Calculated results with some random noise added

{"compound": "beta-Ga2O3", "space_group": "C2/m", "system": "F on O's site next to Sn on Ga's site", "method": "approximate HSE06", "binding energy (positive if they attract) (F_O(+1) + Sn_Ga(+1) → F_O–Sn_Ga(+2)) [eV]": -1.07}
{"compound": "ZnO", "space_group": "P63mc", "system": "Mg migration by the vacancy mechanism, wurtzite, on Zn's site, paired with a vacancy of Zn, charge -2", "method": "approximate HSE06", "migration barrier (within the (0 0 1) plane) [eV]": 1.11}
{"compound": "Ge", "space_group": "Fd-3m", "system": "Zn migration by the interstitial mechanism, diamond-cubic, charge 0", "method": "approximate HSE06", "remark": "At the lowest form or the saddle a carrier is only weakly bound, and spreads over much of the supercell", "migration barrier (in all three dimensions) [eV]": 0.79}
{"compound": "alpha-Al2O3", "system": "F(O)-Va(O) associate", "method": "approximate HSE06", "transition level above valence band (+2/+1) [eV]": 3.32}